Machine-learning estimates, not calculations

I41/amd MoB(001) on Pm-3m SrMg(100)
functional: estimated r2SCAN+rVV10
ideal work of separation: 2.29 J/m²

P4/mmm NbIr(110) on P63/mmc Tl(10-10)
functional: estimated r2SCAN+rVV10
ideal work of separation: 2.27 J/m²

tetragonal Hf₅Te₄(110)/orthorhombic HfSi₂(010) stack
functional: estimated r2SCAN+rVV10
ideal work of separation: 2.25 J/m²

hexagonal Re(0001)/orthorhombic FeAl₃Si₂(110) stack
functional: estimated r2SCAN+rVV10
ideal work of separation: 4.23 J/m²

tetragonal Ir₃Si(110)/fcc Rh(111) stack
functional: estimated r2SCAN+rVV10
ideal work of separation: 5.08 J/m²

Sc(0001) on LaGaO3(010) (orthorhombic perovskite structure)
functional: estimated r2SCAN+rVV10
remark: this method failed a lab check: a work of adhesion's change between two substrates
ideal work of separation: 4.84 J/m²

Be(0001) on top of B-terminated AlB₂(0001) (aluminium diboride type)
functional: estimated r2SCAN+rVV10
remark: this method has passed no lab check, and failed one on pairs that react
ideal work of separation: 3.04 J/m²

Zn(0001) on top of V-terminated V₂AlC(0001) (211 MAX type)
functional: estimated r2SCAN+rVV10
remark: this method has passed no lab check, and failed one on pairs that react
ideal work of separation: 3.33 J/m²

rhombohedral Sb(0001)/trigonal SrZn₂As₂(0001) stack
functional: estimated r2SCAN+rVV10
remark: this method failed a lab check: work of separation
ideal work of separation: 0.68 J/m²

Cu(001) on top of Sr-terminated SrSnO₃(010) (orthorhombic perovskite type)
functional: estimated r2SCAN+rVV10
remark: this method failed a lab check: a work of adhesion's change between two substrates
ideal work of separation: 1.08 J/m²

tetragonal V₈N(110)/rock-salt NiO(100) stack
functional: estimated r2SCAN+rVV10
remark: this method failed a lab check: work of separation
ideal work of separation: 2.48 J/m²

Pm-3m BaZrO3(100) on P-421m BaSe3(100)
functional: estimated r2SCAN+rVV10
ideal work of separation: 0.49 J/m²

hexagonal Ti₂AlC(0001)/TiSi2-type RuAl₂(001) stack
functional: estimated r2SCAN+rVV10
remark: this method failed a lab check: work of separation
ideal work of separation: 4.28 J/m²

bcc K(110)/hexagonal Nb₄AlC₃(0001) stack
functional: estimated r2SCAN+rVV10
ideal work of separation: 0.87 J/m²

Ga(010) on top of NaCl(110) (rock salt type)
functional: estimated r2SCAN+rVV10
remark: this method failed a lab check: a work of adhesion's change between two substrates
ideal work of separation: 0.33 J/m²

orthorhombic NdGaO₃(001)/cubic Si(110) stack
functional: estimated r2SCAN+rVV10
ideal work of separation: 2.12 J/m²